Surrogate-model predictions

HfO2 (Pca21), As on Hf's site next to Lu on Hf's site / estimated HSE / Eb (> 0 is attractive) for (As_Hf–Lu_Hf)⁺¹ from As_Hf⁺¹ + Lu_Hf⁰: 0.35 eV
α-quartz SiO2 (P3_221, no. 154), Cd–vacancy complex (Cd_Si–v_O) / ML-predicted HSE / Eb (> 0 is attractive) for (Cd_Si–v_O)⁰ from Cd_Si⁻² + v_O⁺²: 5.52 eV
diamond cubic Si, Ag–Pt complex (Ag_Si–Pt_Si) / estimated HSE / Eb (> 0 is attractive) for neutral pair from neutral constituents: 1.54 eV
m-ZrO2, I–C complex (I_O–C_i) / ML-predicted HSE / Eb (> 0 is attractive) for (I_O–C_i)⁻¹ from I_O⁺¹ + C_i⁻²: 0.89 eV
alpha-Al2O3 (R-3c), Ba on Al's site next to Na on Al's site / ML-estimated HSE / Eb (> 0 is attractive) for Fermi energy at the conduction band edge: -0.36 eV
β-Si3N4, H–N complex (H_i–N_i) / ML-HSE / Eb (> 0 is attractive) for (H_i–N_i)⁺¹ from H_i⁺¹ + N_i⁰: 0.92 eV
bixbyite In2O3, I–Sc complex (I_O–Sc_In) / ML-HSE / Eb (> 0 is attractive) for (I_O–Sc_In)⁺¹ from I_O⁺¹ + Sc_In⁰: 0.26 eV
zinc-blende CdTe, Br–F complex (Br_Te–F_Te) / ML-estimated HSE / Eb (> 0 is attractive) for neutral pair from neutral constituents: 0.69 eV